Approximate values: calculated results with some random noise added.

For reference, the approximate r2SCAN work of separation W_sep without relaxation for a crystalline Mg gate electrode on a-ZrO2 (remark: a learned potential made the glass) is about 2.8 J/m^2.
With the approximate r2SCAN functional, the upper bound on the 3D migration barrier for diffusion of interstitial S in ordered crystalline IGZO (P2/m, q=0) works out to about 2.62 eV.
For reference, the approximate r²SCAN (VASP, relaxed) segregation energy with respect to a bulk site for P for Si in plane 1 (site 5, with 1 Ti and 4 Si as neighbours) at a contact of amorphous Ti0.50Si0.50 on Si, wide sample 6 is -0.13 eV.
Method: approximate r²SCAN+rVV10; property: ideal work of separation (unrelaxed); structure: the Au(111)–MoSSe monolayer (Se side down) interface; value: 0.58 J/m^2.
Turning to C_Ge or C_Si at the Si0.5Ge0.5/Si(111) interface (incorporated dose: 1.95x10^14 at/cm2) (remark: the alloy is an ordered stand-in), the approximate HSE06 energy for Ge-site substitution in the Si0.5Ge0.5 interior with respect to the main interfacial site amounts to 0.10 eV.
For monolayer GeS on W(100) (remark: the sheet didn't stay whole; this method failed a lab check: a barrier's change between two contacts, against spectra), we find the approximate r²SCAN+rVV10 with HSE06 band edges n-SBH to be about 0.66 eV.
Next is selenium occupying the phosphorus site at the boundary between the In0.5Al0.5P layer and the underlying In0.5Ga0.5P(001) (incorporated dose: 1.55x10^14 at/cm2), where approximate r2SCAN puts the relative energy ΔE (substituting for P in In0.5Ga0.5P atomic layer 7, main interface site = 0) at 0.00 eV.
Estimated interfacial segregation energy relative to bulk GaN for phosphorus occupying the nitrogen site at the boundary between the AlN layer and the underlying GaN(0001) (incorporated dose: 0.71x10^14 at/cm2) (approximate r2SCAN): 0.04 eV.
The value we adopt for the approximate r2SCAN upper bound on the 3D migration barrier of vacancy-assisted diffusion of substitutional Cl on O sites in θ-aluminium oxide (C2/m, q=+1) (remark: At the highest saddle the closed shell isn't the lowest electronic state) is about 5.35 eV.
Density functional theory with approximate HSE06 puts the Em along [0 0 1] for diffusion of interstitial Ga in rutile stannic oxide (P42/mnm, q=+3) at 0.38 eV.
Modelling Ca incorporated on the Ga sublattice neighboring B incorporated on the Ga sublattice in wurtzite gallium(III) nitride with approximate HSE06, one finds that the binding energy of the complex (positive = bound) for neutral pair from neutral constituents is about 1.04 eV.
Turning to a crystalline HfC gate electrode on a-Al2O3, with 2 interfacial O atoms per nm² (remark: a learned potential made the glass; doubtful), the approximate r²SCAN with HSE06 band edges p-SBH amounts to about 2.6 eV.
Note that the approximate r²SCAN+rVV10 work of separation W_sep for a film of Y3Al5O12(110) on ScAlN2(010) [wurtzite (10-10)] is about 2.25 J/m^2.
Approximate r²SCAN+rVV10 with HSE06 band edges | an orthorhombic perovskite BaTiO3(010)/P2O5(100) junction | VBM of BaTiO3 relative to P2O5 | 1.95 eV
